# Approximate values from a learned model for possibly hypothetical materials (not calculations)

Calculations on β-Al1.25Ga0.75O3/β-Al1.5In0.5O3 on β-Ga2O3(−201) with an ML model of a dielectric-dependent hybrid+SOC (remark: this method failed a lab check) yield a valence band offset of the first layer with respect to the second layer of -0.2 eV. With ML-DFT (r2SCAN), we obtain for tetragonal AuIr(112) in P4/mmm a γ_surf of 1.4 J m⁻². With ML-DFT (r2SCAN), we obtain for orthorhombic InAuCuRh(010) in Pmmm a hydrogen adsorption energy calculated with the r²SCAN functional of -0.3 eV. With ML-HSE06+SOC, we obtain for Al0.25Ga0.75As0.375P0.625/In0.625Ga0.375As0.25P0.75 on GaAs(001) (remark: this method failed a lab check) a conduction band offset of the second layer with respect to the first layer of -0.3 eV. Calculations on orthorhombic ZnCo5Sc12 in Immm with ML-DFT (r2SCAN) yield a bare plasma frequency ωpl of 1.4 eV. With ML-DFT (r2SCAN), we obtain for monoclinic BNi6(11-2) in C2/m an electron work function of 5.0 eV. Calculations on glassy Al-Ca-O-N (cation ratio Al:Ca = 89:11, N/(N+O) = 0.47) with ML-r2SCAN+rVV10 (remark: a learned potential made the glass) yield a dens. of 3.0 g/cm3. With ML-r2SCAN with HSE06 band edges, we obtain for antisite indium on the silver sublattice in triclinic TiInAgSe3 in P1 (at the chemical potential limit most favorable to the defect) (remark: further charges may be stable) a formation energy (EF = Eg/2) of 0.5 eV. Calculations on orthorhombic CaRaSiS4 in Ama2 with ML-r2SCAN+rVV10 yield a predicted energy gap of 3.4 eV. With ML-r2SCAN+rVV10, we obtain for amorphous Si60W26C14 at 2.785 g/cm³ (remark: a learned potential made the glass) an E of 213 GPa. With ML-DFT (r2SCAN), we obtain for trigonal GaRh2MnTi2 in P-3m1 a compression modulus of 167 GPa. With ML-DFT (r2SCAN), we obtain for orthorhombic Ga2Sc8Si in Cmm2 a plasma energy ħω_p (r2SCAN) of 1.4 eV. Calculations on Y2Cu5Be2Al3 in C2/m with ML-HSEsol yield a heat of formation of -0.4 eV atom⁻¹. Calculations on trigonal TlScS2O8 in P-3m1 with ML-DFT (r2SCAN) yield a heat of formation of -2.0 eV atom⁻¹. With ML-DFT (r2SCAN), we obtain for trigonal HfLa3Te4(10-13) in P-3m1 an electron work function of 3.0 eV. Calculations on orthorhombic ScF2 in Pnma with ML-r2SCAN+U yield a G-modulus of 29 GPa.